Properties predicted by machine learning for known or invented materials (not simulated directly):

Within ML-DFT (r2SCAN), Zr4NiP3 [P2/c] is found to have a tensile modulus of 210 GPa.

Within ML-DFT (r2SCAN), BaSb3Si3 [P6_3/m] is found to have a tensile modulus of 38.8 GPa.

Ba2SiS4 [P2_1/m] was studied in ML-r2SCAN+rVV10, where its tensile modulus equals 46.9 GPa.

Ir6CuBeGa4 [P4mm] was studied in ML-DFT (r2SCAN), where its tensile modulus equals 285 GPa.

Zr6Ta3Ga2Fe3P5 [R32] was studied in ML-DFT (r2SCAN), where its tensile modulus equals 239 GPa.

SnRh4Zn3 [R-3m] was studied in ML-DFT (r2SCAN), where its tensile modulus equals 220 GPa.

Within ML-DFT (r2SCAN), CoRh2Sb4 [C2/m] is found to have a tensile modulus of 145 GPa.

NbIRuPt [Pmmm] was studied in ML-DFT (r2SCAN), where its tensile modulus equals 58 GPa.

K3BaBi4MnLa7O20 [Pmm2] was studied in ML-DFT (r2SCAN), where its tensile modulus equals 89 GPa.

Cu3BiO6 [R-3m] was studied in ML-r2SCAN+rVV10, where its tensile modulus equals 134 GPa.

Within ML-DFT (r2SCAN), GeHf3S6 [R-3] is found to have a tensile modulus of 63 GPa.

Ca3Sc3Sb2Ir2Pd4 [R3m] was studied in ML-DFT (r2SCAN), where its tensile modulus equals 102 GPa.

Within ML-DFT (r2SCAN), BaPtAuAl2 [P4/nmm] is found to have a tensile modulus of 56 GPa.

Within ML-DFT (r2SCAN), Ho4HgS2 [Cmcm] is found to have a tensile modulus of 102 GPa.

Sc21Al27CoSb14Ir5Pt7 [C2] was studied in ML-DFT (r2SCAN), where its tensile modulus equals 152 GPa.

Sr3Fe2PdRu2O13 [P1] was studied in ML-DFT-PBEsol, where its tensile modulus equals 181 GPa.

Be8Hf9Te8 [Pmm2] was studied in ML-r2SCAN+rVV10, where its tensile modulus equals 106 GPa.

Within ML-DFT (r2SCAN), La6In2C [Fm-3m] is found to have a tensile modulus of 66 GPa.

Within ML-r2SCAN+rVV10, Li2MgGe3 [Cmcm] is found to have a tensile modulus of 72 GPa.

HfTi2O5 [P2_1] was studied in ML-DFT (r2SCAN), where its tensile modulus equals 225 GPa.

Within ML-DFT (r2SCAN), LiAuP2 [Cc] is found to have a tensile modulus of 64 GPa.

Ba3Mg2 [I213] was studied in ML-DFT (r2SCAN), where its tensile modulus equals 16.6 GPa.

Within ML-DFT (r2SCAN), CoCeN [P4_2/mmc] is found to have a tensile modulus of 149 GPa.

Within ML-r2SCAN+rVV10, Zr2N2Te [P-3m1] is found to have a tensile modulus of 189 GPa.